Surrogate-model predictions

Formula & Functional & Remark & Result \\
\hline
HfS$_{3}$ (001) on a KAuO$_{2}$ (010) substrate & ML-predicted r2SCAN+rVV10 & - & work per unit area to separate the interface into two free surfaces 0.2 J m-2 \\
SrHg (111) on a ThRh$_{3}$ (100) substrate & ML-predicted r2SCAN+rVV10 & - & work per unit area to separate the interface into two free surfaces 2.8 J m-2 \\
TaIr$_{3}$ (110) on a MgTiO$_{3}$ (01$\bar{1}$2) substrate & ML-predicted r2SCAN+rVV10 & this method failed a lab check: work of separation & work per unit area to separate the interface into two free surfaces 2.2 J m-2 \\
Mn$_{2}$Au (001) on a NaF (100) substrate & ML-predicted r2SCAN+rVV10 & this method failed a lab check: work of separation & work per unit area to separate the interface into two free surfaces 1 J m-2 \\
Pm-3m TiRu(100) on Fm-3m DyH2(111) & ML-predicted r2SCAN+rVV10 & - & work per unit area to separate the interface into two free surfaces 3 J m-2 \\
TaN (10$\bar{1}$0) [P$\bar{6}$m2] on a TlI (010) substrate & ML-predicted r2SCAN+rVV10 & this method failed a lab check: work of separation & work per unit area to separate the interface into two free surfaces 0.4 J m-2 \\
Cu$_{3}$TaTe$_{4}$ (110) on a RbGeI$_{3}$ (110) substrate & ML-predicted r2SCAN+rVV10 & - & work per unit area to separate the interface into two free surfaces 0.6 J m-2 \\
Pnma Ni2Ge(100) on Pnma CsPbBr3(010) & ML-predicted r2SCAN+rVV10 & this method failed a lab check: work of separation & work per unit area to separate the interface into two free surfaces 0.9 J m-2 \\
CuAl$_{2}$ (211) on a TmAu (100) substrate & ML-predicted r2SCAN+rVV10 & - & work per unit area to separate the interface into two free surfaces 2.8 J m-2 \\
Fm-3m SrCl2(110) on P42/mnm RuIn3(101) & ML-predicted r2SCAN+rVV10 & - & work per unit area to separate the interface into two free surfaces 0.6 J m-2 \\
Os (10$\bar{1}$0) on a Pd (100) substrate & ML-predicted r2SCAN+rVV10 & - & work per unit area to separate the interface into two free surfaces 5.1 J m-2 \\
Pnma Pt2Ge3(100) on R-3m RbHoS2(11-20) & ML-predicted r2SCAN+rVV10 & this method failed a lab check: work of separation & work per unit area to separate the interface into two free surfaces 1.2 J m-2 \\
ZnSnAs$_{2}$ (101) on an Al$_{4}$C$_{3}$ (0001) substrate & ML-predicted r2SCAN+rVV10 & - & work per unit area to separate the interface into two free surfaces 0.5 J m-2 \\
K (110) on an YMg (110) substrate & ML-predicted r2SCAN+rVV10 & - & work per unit area to separate the interface into two free surfaces 0.7 J m-2 \\
PbF$_{4}$ (001) on a Ba$_{3}$TiS$_{5}$ (001) substrate & ML-predicted r2SCAN+rVV10 & - & work per unit area to separate the interface into two free surfaces 2.4 J m-2 \\
Bi (01$\bar{1}$5) on a RuO$_{2}$ (101) substrate & ML-predicted r2SCAN+rVV10 & - & work per unit area to separate the interface into two free surfaces 0.9 J m-2 \\
Tl (0001)/YB$_{6}$ (111) (calcium hexaboride type) & ML-predicted r2SCAN+rVV10 & this method has passed no lab check, and failed one on pairs that react & reversible work per unit area to separate the interface into two free surfaces 0.7 J m-2 \\
Pd$_{3}$Sn (110) on a VTc (110) substrate & ML-predicted r2SCAN+rVV10 & - & work per unit area to separate the interface into two free surfaces 3.7 J m-2 \\
I4/m Ti4O5(100) on Fm-3m Ag(100) & ML-predicted r2SCAN+rVV10 & - & work per unit area to separate the interface into two free surfaces 1.6 J m-2 \\
CaGa$_{4}$O$_{7}$ (100) on an Al$_{4}$CO$_{4}$ (010) substrate & ML-predicted r2SCAN+rVV10 & - & work per unit area to separate the interface into two free surfaces 1.9 J m-2 \\
La (111)/Mo$_{2}$N (101) (anti-anatase type) & ML-predicted r2SCAN+rVV10 & this method has passed no lab check, and failed one on pairs that react & reversible work per unit area to separate the interface into two free surfaces 3.5 J m-2 \\
Li (110)/YSi (111) (CrB type) & ML-predicted r2SCAN+rVV10 & this method has passed no lab check, and failed one on pairs that react & reversible work per unit area to separate the interface into two free surfaces 1.4 J m-2 \\
P4/nmm ZrS(001) on Fm-3m Ir(111) & ML-predicted r2SCAN+rVV10 & - & work per unit area to separate the interface into two free surfaces 2.9 J m-2 \\
SrHg (110) on a BaSiO$_{3}$ (001) substrate & ML-predicted r2SCAN+rVV10 & this method failed a lab check: work of separation & work per unit area to separate the interface into two free surfaces 0.9 J m-2 \\